Formula, Space group, System, Theory, Remark, Result
Cu7PS6, Pna21, -, ML-DFT-r2SCAN, -, formation energy from the elements -0.3 eV per atom
NaCuSe₂, Pnnm, "copper diffusing interstitially, ion charge: 2, path: the easiest", ML-HSE06 on a learned potential's paths, -, migration barrier 0.3 eV
amorphous Cu65H35 at 1.960 g/cm³, -, -, ML-r2SCAN+rVV10, a learned potential made the glass, elastic modulus (E) 87 GPa
amorphous C84Y5Mg6B5 oxynitride with 6% N, -, -, ML-r2SCAN with HSE06's shift, a learned potential made the glass; this method failed a lab check, predicted Tauc optical gap 5.1 eV
Ba₄Hf₃S₁₀, I4/mmm, -, ML-r2SCAN+rVV10, -, m_h* 1.4 m0
Li₄V₂O₉, C2, -, ML-DD-RSH-CAM with spin-orbit coupling, -, predicted bandgap 6.6 eV
interface between VCoSi and InAs(001), -, -, ML-DFT-r2SCAN, -, interface energy per unit area 1.7 J/m2
SrHf4O8, P-1, "(011) surface, from the bulk band edges", ML-DFT-HSE06, -, ionisation energy 3.7 eV
amorphous titanium silicon oxide (Si/(Ti+Si) = 0.44), -, -, ML-DFT-HSE06, a learned potential made the glass, predicted bandgap with tail states 4.3 eV
Ta₄W₄InS, I4mm, -, ML-DFT (LDA), -, G 79 GPa
K₃Rb₅Hg₄Br₁₂Cl₄, C2/c, -, ML-r2SCAN+rVV10, -, bulk elastic modulus 15 GPa
titanium, P6₃/mmc, dilute Cu dopant, ML-DFT-r2SCAN, -, solution energy relative to the elemental solute 0.4 eV